Values estimated by a neural network (not first-principles results).

With ML-r²SCAN, we obtain for the (210) surface plane of orthorhombic SnMoIn [Pnma, orthorhombic] a work function of 4.29 eV.
With ML-r²SCAN, we obtain for orthorhombic Ca₂AgAuP₂ [C222, orthorhombic] a formation energy of -0.88 eV per atom.
Calculations on CaGe/AlGaAs₂(110) with ML-r²SCAN yield an interface energy of -0.25 J/m².
Calculations on Y6SiSe2Te3 [C2/m] with ML-r²SCAN yield a bulk modulus of 68 GPa.
With ML-r2SCAN+D4, we obtain for the (100) surface plane of monoclinic CrTeBr [C2/m, monoclinic] a surface energy of 0.13 J/m².
With ML-r2SCAN+rVV10, we obtain for Ru at infinite dilution in hexagonal C [P6₃/mmc, hexagonal] a heat of solution from its element of 5.32 eV.
With ML-r2SCAN+rVV10, we obtain for monoclinic CuTiO₃ [C2/m, monoclinic] (remark: without LO-TO splitting) a highest zone-center phonon of 771 cm⁻¹.
With ML-r2SCAN+rVV10, we obtain for Tl(0001) on a PdCoO₂(011̄2) substrate (remark: this method failed a lab check) a work of separation of 1.33 J/m².
With ML-r²SCAN, we obtain for CaCd2Sb2O6 [P-31m] a formation energy of -1.70 eV per atom.
With ML-r²SCAN, we obtain for a neutral magnesium vacancy (V_Mg) in cubic Mg₆Cr₄Ga₉Co₂₇ [F4̄3m, cubic] (under magnesium-rich conditions) a formation energy of 1.59 eV.
Calculations on the W impurity in Al at T = 900 K with ML-r²SCAN yield a free energy of segregation to grain boundaries of -0.34 eV.
With ML-r²SCAN, we obtain for monoclinic Sc₄FeTe [C2/m, monoclinic] a plasma frequency of 1.71 eV.
Calculations on Sr2Ca2Ga2N [I41/amd] with ML-HSE06 yield an estimated band gap of 0.00 eV.
With ML-HSE06, we obtain for a lithium substitutional on calcium (Li_Ca) in orthorhombic Ca₂TiSe₄ [Pnma, orthorhombic] (remark: further charges may be stable) a transition level above valence band (+1/0) of 0.26 eV.
With ML-r²SCAN, we obtain for rhombohedral NaTi₂AsC₂O₂ [R3̄m, rhombohedral] a bulk modulus of 126 GPa.
Calculations on Ni(111)/ML MoSSe (S side down) with ML-r2SCAN+rVV10 yield a unrelaxed work of separation of 1.48 J/m².